Estimates from a network trained on simulations (not calculations):

| Formula | Functional | Remark | Estimated Tauc band gap [eV] |
|---|---|---|---|
| amorphous Fe56Al44 oxide | ML-r²SCAN with HSE06's shift | a learned potential made the glass; this method failed a lab check | 4.02 |
| a-Al30.1W6.2O63.7 | ML-r²SCAN with HSE06's shift | a learned potential made the glass; this method failed a lab check | 4.35 |
| a-Si25.1Y16.7O23.8N34.3 | ML-r²SCAN with HSE06's shift | a learned potential made the glass; this method failed a lab check | 4.22 |
| a-Si16.3Ti10.4B8O65.3 | ML-r²SCAN with HSE06's shift | a learned potential made the glass; this method failed a lab check | 4.75 |
| amorphous La46Si40Ga10Al4 oxide | ML-r²SCAN with HSE06's shift | a learned potential made the glass; this method failed a lab check | 6.05 |
| a-Zr22.4Bi13.1O64.5 | ML-r²SCAN with HSE06's shift | a learned potential made the glass; this method failed a lab check | 3.78 |
| amorphous tin-silicon-tellurium (10 at.% Sn, 57 at.% Si and 33 at.% Te) | ML-r²SCAN with HSE06's shift | a learned potential made the glass; this method failed a lab check | 0.78 |
| a-Al35.4Zn5.8O58.8 | ML-r²SCAN with HSE06's shift | a learned potential made the glass; this method failed a lab check | 4.76 |
| a-Ge11.9Zn11.9W10.2O66.1 | ML-r²SCAN with HSE06's shift | a learned potential made the glass; this method failed a lab check | 4.31 |
| amorphous Si87Zr13 oxynitride with 52% N | ML-r²SCAN with HSE06's shift | a learned potential made the glass; this method failed a lab check | 3.79 |
| a-Ti17.3W12O70.7 | ML-r²SCAN with HSE06's shift | a learned potential made the glass; this method failed a lab check | 4.00 |
| a-P22.6Mg12.2O58N7.2 | ML-r²SCAN with HSE06's shift | a learned potential made the glass; this method failed a lab check | 6.57 |
| amorphous C79Mg21 oxynitride with 38% N | ML-r²SCAN with HSE06's shift | a learned potential made the glass; this method failed a lab check | 4.25 |
| amorphous germanium-arsenic-sulfur (5 at.% Ge, 59 at.% As and 36 at.% S) | ML-r²SCAN with HSE06's shift | a learned potential made the glass; this method failed a lab check | 1.46 |
| amorphous Ge26Se34S40 | ML-r²SCAN with HSE06's shift | a learned potential made the glass; this method failed a lab check | 2.01 |
| amorphous Na63Si25Hf12 oxide | ML-r²SCAN with HSE06's shift | a learned potential made the glass; this method failed a lab check | 4.93 |